Estimates from a network trained on simulations (not first-principles results)

TaNb2 (space group Fd-3m, cubic) / ML-PBEsol + spin-orbit coupling / electron-phonon resistivity at 300 K: 42 micro-ohm cm
Sc3Ga3Ge (space group Cmcm, orthorhombic) / ML-r2SCAN / electron-phonon resistivity at 300 K: 63 micro-ohm cm
calcium diantimonide (space group P21/m, monoclinic) / ML-r2SCAN / electron-phonon resistivity at 300 K: 108 micro-ohm cm
SrY8Si9 (space group P-3m1, trigonal) / ML-r2SCAN / electron-phonon resistivity at 300 K: 62 micro-ohm cm
Nb2Ni2Al (space group Cmmm, orthorhombic) / ML-PBEsol / electron-phonon resistivity at 300 K: 26 micro-ohm cm
SmIr3B2 (space group P6/mmm, hexagonal) / ML-PBEsol + spin-orbit coupling / electron-phonon resistivity at 300 K: 51 micro-ohm cm
Sr5TiMo6RhO18 (space group Fm-3m, cubic) / ML-PBEsol / electron-phonon resistivity at 300 K: 45 micro-ohm cm
Fe7Ni (space group Im-3m, cubic) / ML-PBEsol / electron-phonon resistivity at 300 K: 7 micro-ohm cm